ML estimates.

Calculations on the Cmcm CsCuO(100)/Fm-3m NaI(100) interface, fit 2 with ML-r²SCAN+rVV10 (remark: this method failed a lab check) yield an interface separation energy of 0.38 J m⁻².

Calculations on the Cmcm ZrSi(010)/P2/c NiWO4(010) interface with ML-r²SCAN+rVV10 (remark: this method failed a lab check) yield an interface separation energy of 1.22 J m⁻².

With ML-r²SCAN+rVV10, we obtain for the I4/mcm W2B(001)/Pm-3m HoHg(100) interface (remark: this method failed a lab check) an interface separation energy of 3.95 J m⁻².

Calculations on the C2/c SrAl4O7(100)/R-3m GeSb2Te4(0001) interface with ML-r²SCAN+rVV10 (remark: this method failed a lab check) yield an interface separation energy of 0.26 J m⁻².

Calculations on the P4_2/nmc ZrO2(100)/Fm-3m K2Te(111) interface with ML-r²SCAN+rVV10 (remark: this method failed a lab check) yield an interface separation energy of 0.63 J m⁻².

Calculations on the Pm-3m YZn(100)/F-43m GaAs(100) interface with ML-r²SCAN+rVV10 (remark: this method failed a lab check) yield an interface separation energy of 2.93 J m⁻².

With ML-r²SCAN+rVV10, we obtain for R3m Ga3PO7(11-20) on F-43m BeSe(110) (remark: this method failed a lab check) an interface separation energy of 1.48 J m⁻².

With ML-r²SCAN+rVV10, we obtain for F-43m InP(111)B on P63/mmc WSe2(0001) (remark: this method failed a lab check) an interface separation energy of 0.35 J m⁻².

With ML-r²SCAN+rVV10, we obtain for the Im-3m W(100)/Cmc2_1 Si2N2O(110) interface (remark: this method failed a lab check) an interface separation energy of 2.97 J m⁻².

Calculations on the Fm-3m Th(100)/Fm-3m Au(111) interface with ML-r²SCAN+rVV10 (remark: this method failed a lab check) yield an interface separation energy of 3.26 J m⁻².

With ML-r²SCAN+rVV10, we obtain for the Fd-3m Fe3O4(100)/P6_3/mmc GaSe(0001) interface (remark: this method failed a lab check) an interface separation energy of 0.36 J m⁻².

With ML-r²SCAN+rVV10, we obtain for the Fm-3m BaS(100)/Ia-3 Y2O3(110) interface (remark: this method failed a lab check) an interface separation energy of 0.75 J m⁻².

Calculations on Pm-3m MgAu(110) on P3221 SiO2(10-11), fit 3 with ML-r²SCAN+rVV10 (remark: this method failed a lab check) yield an interface separation energy of 2.25 J m⁻².

Calculations on P4/nmm ZrS(001) on P4/mmm MnPt(001) with ML-r²SCAN+rVV10 (remark: this method failed a lab check) yield an interface separation energy of 2.09 J m⁻².

With ML-r²SCAN+rVV10, we obtain for the P-3m1 CaMg2Sb2(0001)/Fm-3m CeO2(111) interface (remark: this method failed a lab check) an interface separation energy of 1.09 J m⁻².

Calculations on the P4_2/mnm CoGa3(001)/P-3m1 CaMg2Bi2(0001) interface with ML-r²SCAN+rVV10 (remark: this method failed a lab check) yield an interface separation energy of 1.44 J m⁻².

With ML-r²SCAN+rVV10, we obtain for the I4/mcm Zr2Ni(211)/Imm2 Cu2GeTe3(010) interface (remark: this method failed a lab check) an interface separation energy of 2.49 J m⁻².

With ML-r²SCAN+rVV10, we obtain for the Fm-3m TiN(100)/P6_3/mcm Ti5Si3(0001) interface (remark: this method failed a lab check) an interface separation energy of 2.38 J m⁻².

Calculations on the I4/mmm WSi2(001)/Pnma Pt2Ge3(100) interface with ML-r²SCAN+rVV10 (remark: this method failed a lab check) yield an interface separation energy of 3.04 J m⁻².

Calculations on the Pmn2_1 Ag3PS4(010)/Fm-3m ZrO2(111) interface with ML-r²SCAN+rVV10 (remark: this method failed a lab check) yield an interface separation energy of 0.50 J m⁻².

Calculations on the Fm-3m CaTe(100)/Pnma LaScO3(001) interface with ML-r²SCAN+rVV10 (remark: this method failed a lab check) yield an interface separation energy of 0.84 J m⁻².

With ML-r²SCAN+rVV10, we obtain for the Pnma Co2Si(100)/C2/c LuNbO4(110) interface (remark: this method failed a lab check) an interface separation energy of 1.89 J m⁻².

Calculations on P-3m1 Pr2O3(0001) on F-43m CdS(110) with ML-r²SCAN+rVV10 (remark: this method failed a lab check) yield an interface separation energy of 0.75 J m⁻².

With ML-r²SCAN+rVV10, we obtain for P21/m ZrTe3(101) on Pm-3m RbHgF3(110), fit 2 (remark: this method failed a lab check) an interface separation energy of 0.79 J m⁻².